Estimates, from a fitted model

# ML-estimated Debye temperature θ_D [K]; ML-estimated thermal conductivity [W/(m K)]; ML-estimated Hill shear modulus [GPa]; ML-estimated enthalpy of formation [eV/atom]; ML-estimated bulk modulus [GPa]
Lu3Ir | 168, 4.03, 26, -0.65, 79
GePdSe | 298, 3.55, 46, -0.49, 116
Pb1.61Bi0.39Pd | 153, 16.5, 20, -0.27, 73
tetragonal Te5GaNd2 (space group I4/mcm) | 199, 1.21, 24, -1.2, 48.5
ZnTl2SiS4 | 185, 0.62, 14, -0.73, 30.0
VSiRh2 | 405, 8.7, 100, -0.64, 234
orthorhombic NbIn3O7 (space group C2221) | 436, 1.99, 71, -2.2, 156
SrTl4 | 113, 19.0, 11, -0.26, 33.0